orthorhombic AlLa3S6 in No. 58 (for T = 300 K) was studied in ML-r²SCAN, where its κL (isotopically pure) equals 1.8 W m-1 K-1.
SrBr2·6H2O in P321 was studied in ML-r2SCAN+rVV10 (remark: without LO-TO splitting), where its highest-frequency Γ mode without LO–TO splitting equals 3759 cm-1.
Cl on O's site in LuBiO3 in C2/c (in the growth that favours it most) was studied in ML-r2SCAN with HSE06 band edges (remark: further charges may be stable), where its midgap formation energy equals 1.5 eV.
rhombohedral Bi6IrO12 in No. 148 was studied in ML-r2SCAN+rVV10, where its modulus of elasticity in shear equals 28 GPa.
Interstitial Cl in Na6CdCl8 in Fm-3m was studied in ML-HSE (remark: further charges may be stable), where its transition level ε(0/1-) measured from the VBM equals 2.5 eV.
amorphous SiO2/HfO2 with a mixed-oxide dipole layer (75% Ag, 25% Mg) was studied in ML-r²SCAN (remark: a learned potential made the glass; this method failed a lab check; the HfO2 is largely crystalline), where its threshold voltage shift equals -0.86 V.
orthorhombic RhFeGe2 in No. 26 was studied in ML-r²SCAN, where its Drude plasma frequency equals 2.1 eV.
Within ML-HSE06+SOC, the Ga0.125In0.875Sb/InP heterojunction, (001) orientation, at the in-plane lattice constant of In0.875Ga0.125Sb (remark: this method failed a lab check) is found to have a conduction band offset Ec(InP) − Ec(In0.875Ga0.125Sb) of -0.3 eV.
Within ML-r2SCAN with HSE06's shift, glassy As–Te–S (6 at.% As, 22 at.% Te and 72 at.% S) (remark: a learned potential made the glass; this method failed a lab check) is found to have a predicted Tauc band gap of 1.3 eV.
trigonal KRbTeS in No. 156 was studied in ML-HSE, where its predicted band-gap energy equals 1.7 eV.
Within ML-r²SCAN, tetragonal NbRhY in No. 129 is found to have a modulus of elasticity in shear of 38 GPa.
rhombohedral Li4C4Bi in No. 166 was studied in ML-r²SCAN, where its resistivity ρ at 300 K equals 17 micro-ohm cm.